About these data: all values are estimated by a machine-learned model of the named method and are neither calculated nor measured. Some random noise has been added.

The work of separation after relaxation obtained with estimated DFT-r2SCAN for Al₃Sc(111) on CrB-type NbB(010) with Mg at an areal density of 8.0 nm^-2 trapped beneath the film (remark: not checked against measurements) is 1.49 J/m².
Question: For Sb(0001) on C40-type TaSi₂(101̄1) with 12.9 C atoms per square nanometre trapped beneath the film (remark: this method has passed no lab check, and failed one on pairs that react), what is the relaxed separation work (lower of the values for leaving the impurity on the film or on the substrate) in estimated r2SCAN+rVV10? Answer: about 0.6 J/m².
For the relaxed separation energy per unit area of the interface between Ru(0001) and C-terminated ζ-Fe2N-type W₂C(110) containing N at an areal density of 10.0 nm^-2 (remark: not checked against measurements), estimated DFT-r2SCAN yields 2.1 J/m².
As for a film of Pd(001) on HfO₂(111) (baddeleyite type) with F at 12.3 atoms per nm² at the interface (remark: this method failed a lab check: a work of adhesion's change between two substrates), the relaxed work of separation with estimated r2SCAN+rVV10 comes out at 1.6 J/m².
For an overlayer of CuPd(110) on rutile-type RuO₂(100) with an amount of C equivalent to 0.81 ML at the buried interface (remark: not checked against measurements), the estimated DFT-r2SCAN relaxed work of separation is 0.5 J/m².
Result for Cu(001) on TiO2-terminated cubic perovskite-type BaTiO₃(001) with B at 6.3 atoms per nm² where the two meet (remark: this method failed a lab check: a work of adhesion's change between two substrates), estimated r2SCAN+rVV10 level, interfacial work of separation: about 2.17 J/m².
